Rough figures, taken from calculations and perturbed at random.

In the case of InSe(0001) (R3m) with a MoS$_2$(0001) (P6$_3$/mmc) overlayer, the conduction offset (film less substrate) from approximate r2SCAN+rVV10 with HSE06 band edges is 0.55 eV.
At the approximate HSE06 with spin–orbit coupling level, the electron barrier from the first layer into the second for Al$_x$Ga$_{1-x}$As (x = 0.4375)/In$_x$Al$_{1-x}$As (x = 0.1875), coherently strained to (001)-oriented AlP$_{0.75}$Sb$_{0.25}$ is about -0.23 eV.
When B substituting for Ga or In at the In$_{0.25}$Ga$_{0.75}$N/GaN(0001) interface (2.85 x 10^14 cm^-2) is treated with approximate r2SCAN, the energy relative to the main interface site (in place of Ga, in the interior of In0.25Ga0.75N) is about 0.08 eV.
The entry for KTbS$_2$(10$\bar{1}$1) (R$\bar{3}$m) with an YF$_3$(111) (Pnma) overlayer (remark: 4f levels left out) records the approximate r2SCAN+rVV10 with HSE06 band edges conduction offset (film less substrate) as 2.5 eV.
Result for Cr interstitial migration in hexagonal lanthana (P$\bar{3}$m1, q = +3, unpaired electrons: 3) (remark: The lowest form's or the saddle's largest moves, in the smaller cell and then in HSE06, add up to over 0.8 Å, so HSE06's value is less sure), approximate r2SCAN level, upper bound on the migration barrier (in all three dimensions): about 3.03 eV.
With approximate HSE06, the binding energy (positive if they attract) (Mg_Al(-1) + v_N(-1) → Mg_Al–v_N(-2)) for the Mg–vacancy complex (MgAl–VN) in wurtzite aluminum nitride (P6$_3$mc) is -0.1 eV.
If approximate HSE06 is used for the Ge–Si complex (GeLa–SiLa) in A-lanthana (remark: some electrons of Ge_La–Si_La(-4) may be the host's own; Ge_La–Si_La(-4) may not be converged; the host may rearrange around Ge_La–Si_La(-4)), the resulting transition level below conduction band (-2/-4) is 0.2 eV.
The value we adopt for the approximate r2SCAN top of the highest hop in which the guest moves of vacancy-assisted diffusion of substitutional Ge on Si sites in C54 titanium disilicide (Fddd) is 0.76 eV.
Within the approximate r2SCAN+rVV10 approximation, the work of separation for a film of Mo(110) (Im$\bar{3}$m) on SrSb$_2$O$_6$(10$\bar{1}$1) (P$\bar{3}$1m) (remark: this method failed a lab check: work of separation) takes the value 2.70 J/m².
The approximate r2SCAN (VASP, on a learned potential's structure, cutoff ev: 450, mesh ang: 32, semicore: True) segregation energy per defect for a Σ11(113) grain boundary in Rh with N in hole 1, in a 2-fold cell is about -0.9 eV.
For vacancy-assisted diffusion of substitutional C on N sites in β-silicon nitride (P6$_3$/m, q = 0) (remark: In r2SCAN a form with the empty site further from the guest, or the host further rearranged, lies up to 0.4 eV below the lowest compact form; The program warned of excitonic_instability at the lowest form or on the highest hop, so an electronic state may not be the lowest; At the highest saddle the closed shell isn't the lowest electronic state), the approximate HSE06 migration barrier (at least along [0 0 1]) is about 5.27 eV.
